Estimated by a model fitted to DFT

At the ML-predicted r2SCAN+rVV10 level, P-3m1 PtTe2(0001) on P6/mmm LaZn5(0001) shows an interfacial work of separation of 1.17 J/m².
According to ML-predicted r2SCAN+rVV10, a Zr3Te(110) [I-4]/NbAu2(11-20) [P6/mmm] junction has an interfacial work of separation of 4.05 J/m².
According to ML-predicted r2SCAN+rVV10, the lead(001)/sodium tantalate (001) interface (remark: this method failed a lab check: a work of adhesion's change between two substrates) has an interfacial work of separation of 0.37 J/m².
According to ML-predicted r2SCAN+rVV10, a nickel subsulfide (01-12) [R32]/iron(110) [Im-3m] junction has an interfacial work of separation of 3.28 J/m².
At the ML-predicted r2SCAN+rVV10 level, a TiTc(110) [Pm-3m]/Pd16S7(110) [I-43m] junction shows an interfacial work of separation of 4.06 J/m².
At the ML-predicted r2SCAN+rVV10 level, a tantalum(110) [Im-3m]/sodium fluoride (100) [Fm-3m] junction (remark: this method failed a lab check: work of separation) shows an interfacial work of separation of 0.48 J/m².
According to ML-predicted r2SCAN+rVV10, R3m NiS(10-11) on Pm-3n Mo3Si(100) has an interfacial work of separation of 3.42 J/m².
According to ML-predicted r2SCAN+rVV10, an iridium(100) [Fm-3m]/potassium phosphide (0001) [P63/mmc] junction (remark: this method failed a lab check: work of separation) has an interfacial work of separation of 1.01 J/m².
At the ML-predicted r2SCAN+rVV10 level, Pm-3m TmAu(100) on F-43m BN(100) (remark: this method failed a lab check: work of separation) shows an interfacial work of separation of 3.79 J/m².
According to ML-predicted r2SCAN+rVV10, an indium phosphide (100) [F-43m]/SnF3(110) [Fm-3m] junction has an interfacial work of separation of 0.67 J/m².
At the ML-predicted r2SCAN+rVV10 level, P-421m BaS3(101) on R-3m MgAl2Se4(0001) shows an interfacial work of separation of 0.26 J/m².
According to ML-predicted r2SCAN+rVV10, a LaCuO3(01-12) [R-3c]/yttrium iodide (0001) [R-3] junction (remark: this method failed a lab check: work of separation) has an interfacial work of separation of 0.33 J/m².
According to ML-predicted r2SCAN+rVV10, a barium iodide (100) [Pnma]/copper tantalum sulfide (100) [P-43m] junction has an interfacial work of separation of 0.48 J/m².
According to ML-predicted r2SCAN+rVV10, the indium(101)/iridium monosilicide (011) interface (remark: this method has passed no lab check, and failed one on pairs that react) has an interfacial work of separation of 1.87 J/m².
At the ML-predicted r2SCAN+rVV10 level, a dititanium oxide (10-10) [P-3m1]/copper dialuminide (211) [I4/mcm] junction shows an interfacial work of separation of 3.83 J/m².
At the ML-predicted r2SCAN+rVV10 level, a ruthenium dioxide (110) [P42/mnm]/bismuth oxyiodide (001) [P4/nmm] junction (remark: this method failed a lab check: work of separation) shows an interfacial work of separation of 0.37 J/m².
According to ML-predicted r2SCAN+rVV10, a platinum digermanide (010) [Pnnm]/platinum monogermanide (011) [Pnma] junction has an interfacial work of separation of 2.14 J/m².
At the ML-predicted r2SCAN+rVV10 level, a strontium disulfide (001) [I4/mcm]/zinc gallate (100) [Fd-3m] junction shows an interfacial work of separation of 2 J/m².
At the ML-predicted r2SCAN+rVV10 level, a molybdenum dioxide (10-1) [P21/c]/Sr2Ru3O10(100) [C2/m] junction shows an interfacial work of separation of 0.56 J/m².
At the ML-predicted r2SCAN+rVV10 level, a SrAg5(0001) [P6/mmm]/BaAgSb(0001) [P63/mmc] junction (remark: this method failed a lab check: work of separation) shows an interfacial work of separation of 0.66 J/m².
According to ML-predicted r2SCAN+rVV10, a niobium monoxide (110) [Pm-3m]/praseodymium oxytelluride (103) [I4/mmm] junction (remark: this method failed a lab check: work of separation) has an interfacial work of separation of 1.36 J/m².
According to ML-predicted r2SCAN+rVV10, a cobalt(111) [Fm-3m]/YCu5(11-21) [P6/mmm] junction has an interfacial work of separation of 3.38 J/m².
At the ML-predicted r2SCAN+rVV10 level, a zirconium(0001) [P63/mmc]/gallium nitride (0001)A [P63mc] junction (remark: this method failed a lab check: work of separation) shows an interfacial work of separation of 4.44 J/m².
At the ML-predicted r2SCAN+rVV10 level, a titanium diboride (10-12) [P6/mmm]/calcium oxide (100) [Fm-3m] junction (remark: this method failed a lab check: work of separation) shows an interfacial work of separation of 1.3 J/m².
According to ML-predicted r2SCAN+rVV10, the titanium(0001)/lithium oxide (110) interface (remark: this method failed a lab check: a work of adhesion's change between two substrates) has an interfacial work of separation of 2.2 J/m².
At the ML-predicted r2SCAN+rVV10 level, a NbRu(101) [P4/mmm]/silver gallium telluride (110) [I-42d] junction (remark: this method failed a lab check: work of separation) shows an interfacial work of separation of 2.15 J/m².
At the ML-predicted r2SCAN+rVV10 level, a HfRu(110) [Pm-3m]/CaMg2Bi2(0001) [P-3m1] junction (remark: this method failed a lab check: work of separation) shows an interfacial work of separation of 1.79 J/m².
According to ML-predicted r2SCAN+rVV10, a titanium aluminide (101) [P4/mmm]/Pd4Se(110) [P-421c] junction has an interfacial work of separation of 4.58 J/m².
According to ML-predicted r2SCAN+rVV10, an Y4C5(010) [Pbam]/titanium diselenide (0001) [P-3m1] junction has an interfacial work of separation of 1.56 J/m².
According to ML-predicted r2SCAN+rVV10, a ruthenium diboride (100) [Pmmn]/nickel nitride (11-21) [P6322] junction has an interfacial work of separation of 4.04 J/m².
According to ML-predicted r2SCAN+rVV10, a sodium magnesium fluoride (010) [Pnma]/beryllium diphosphide (110) [C2/c] junction has an interfacial work of separation of 0.36 J/m².
According to ML-predicted r2SCAN+rVV10, Pm-3m HoTl(111) on P42/mnm MgF2(101) (remark: this method failed a lab check: work of separation) has an interfacial work of separation of 0.99 J/m².